# Surrogate-model predictions for real and hypothetical materials (not calculations)

Q: What does ML-r²SCAN give for V₂Ni(211) in P4₂/mnm, #136?
A: The surface energy σ is 2.78 J/m2.

Q: What does ML-r2SCAN+rVV10 give for the (20-1) surface of CeThS4 in C2/m?
A: The surface energy σ is 0.45 J/m2.

Task: estimate the ML-r²SCAN result for Y₃HfInAlSi₄(12-1) in Pm, #6.
Answer: surface energy σ 1.08 J/m2

Q: What does ML-r²SCAN give for a (105)-oriented surface of iron(III) sulfide (Fe₂S₃) in I4/mmm, #139?
A: The surface energy σ is 0.30 J/m2.

Task: estimate the ML-r²SCAN result for Rb₃H₃P₂O₈(100) in Cmc2₁, #36.
Answer: surface energy σ 0.26 J/m2

Task: estimate the ML-r²SCAN result for Hf₂BeB₃(102) in Fmmm, #69.
Answer: surface energy σ 3.17 J/m2

Task: estimate the ML-r²SCAN result for CeCo₃B₂(10-11) in P6/mmm, #191.
Answer: surface energy σ 2.08 J/m2

Task: estimate the ML-r²SCAN result for Ag₃WO(111) in P1, #1.
Answer: surface energy σ 0.99 J/m2

Q: What does ML-r²SCAN give for the (10-12) surface of Y2BiTe in P63/mmc?
A: The surface energy σ is 0.80 J/m2.

Task: estimate the ML-r²SCAN result for TbSb₃S₆(010) in P2₁/m, #11.
Answer: surface energy σ 0.29 J/m2

Q: What does ML-r²SCAN give for HgGa₂SiAs₄(110) in I-42m, #121?
A: The surface energy σ is 0.60 J/m2.

Q: What does ML-r²SCAN give for LaYCo₂H₁₂(10-11) in R-3m, #166?
A: The surface energy σ is 0.65 J/m2.

Task: estimate the ML-r²SCAN result for Ga₂ZrO₃(001) in P4/nmm, #129.
Answer: surface energy σ 0.26 J/m2

Q: What does ML-r²SCAN give for Y₉Mg₃O₂(01-11) in P-3m1, #164?
A: The surface energy σ is 1.04 J/m2.

Task: estimate the ML-r2SCAN+rVV10 result for Cs₇Sn₇AsSe₁₂(10-11) in R3, #146.
Answer: surface energy σ 0.24 J/m2

Task: estimate the ML-r²SCAN result for the (001) surface of Ti2GeSi in P21/m.
Answer: surface energy σ 1.69 J/m2